Zr5ScCu3Ni (P-6m2) by ML-r2SCAN => plasma energy 2.48 eV